crystal; space group; case; functional; ionisation energy [eV]
CuScTi2N4 (11-26) surface; P-3m1; from the bulk band edges; ML-hybrid DFT (HSE06); 4.65
Na2FeS2 (010) surface; Ibam; from the bulk band edges; ML-DFT (r2SCAN); 3.42
InAl7Sb8 (100) surface; F-43m; from the bulk band edges; ML-hybrid DFT (HSE06); 5.14
GdNbSiN4; Fddd; (001) surface, from the bulk band edges; ML-DFT (r2SCAN); 5.21
BaCa2CdAs4 (10-11) surface; P-3m1; from the bulk band edges; ML-hybrid DFT (HSE06); 3.33
BaBrCl (100) surface; Pnma; from the bulk band edges; ML-r²SCAN+rVV10; 7.54
MgGeN2 (101) surface; I-42d; from the bulk band edges; ML-hybrid DFT (HSE06); 5.54
HfTiPb2O6 (111) surface; Cm; from the bulk band edges; ML-hybrid DFT (HSE06); 6.19
RbPO3 (100) surface; P212121; from the bulk band edges; ML-DFT (r2SCAN); 6.48
FeSbO2Br (110) surface; P21; from the bulk band edges; ML-hybrid DFT (HSE06); 6.08
Be4Tl6O13; P-1; (01-1) surface, from the bulk band edges; ML-hybrid DFT (HSE06); 7.11
Sr2La8ZrSi5O26 (10-1) surface; P1; from the bulk band edges; ML-hybrid DFT (HSE06); 6.54
Ca3OBr6 (10-10) surface; P-3; from the bulk band edges; ML-hybrid DFT (HSE06); 7.83
BaBPO5; P3121; (10-12) surface, from the bulk band edges; ML-hybrid DFT (HSE06); 8.07
Ti2O3S (001) surface; P4/nmm; from the bulk band edges; ML-hybrid DFT (HSE06); 7.09
Ba2CaPd3O6; Fmmm; (001) surface, from the bulk band edges; ML-DFT (r2SCAN); 2.12